monoclinic Sc2MnZrS6 (space group P2_1/c, no. 14) by ML-r2SCAN => predicted smallest direct band-gap energy Eg,dir 1.20 eV
monoclinic C4H6Cl4Cu4O4 (space group P2_1/c, no. 14) by ML-r2SCAN+rVV10 => predicted smallest direct band-gap energy Eg,dir 0.70 eV
orthorhombic CdSr2Te2S (space group Cmc2_1, no. 36) by ML-HSE06 => predicted smallest direct band-gap energy Eg,dir 2.61 eV
orthorhombic Na4GeS4 (space group Pnma, no. 62) by ML-HSE06 => predicted smallest direct band-gap energy Eg,dir 3.64 eV
triclinic C30H22N8O2 (space group P-1, no. 2) by ML-r2SCAN+rVV10 => predicted smallest direct band-gap energy Eg,dir 2.18 eV
monoclinic BaZrAl2V2O11 (space group C2/m, no. 12) by ML-HSE06 => predicted smallest direct band-gap energy Eg,dir 4.88 eV
Si10H16MnO9Se (space group P21) by ML-HSE06 => predicted smallest direct band-gap energy Eg,dir 4.64 eV
monoclinic Li3Cu5O4 (space group P2_1/c, no. 14) by ML-r2SCAN+U => predicted smallest direct band-gap energy Eg,dir 1.40 eV
CuPd3O4 (space group Pnnm) by ML-GW (G0W0 from r2SCAN) => predicted smallest direct band-gap energy Eg,dir 1.15 eV
monoclinic As8S9 (space group P2/c, no. 13) by ML-r2SCAN+rVV10 => predicted smallest direct band-gap energy Eg,dir 2.01 eV
orthorhombic IBr (space group Pnma, no. 62) by ML-r2SCAN+D4 => predicted smallest direct band-gap energy Eg,dir 1.75 eV
triclinic Ge(O3)3 (space group P-1, no. 2) by ML-HSE06 => predicted smallest direct band-gap energy Eg,dir 2.95 eV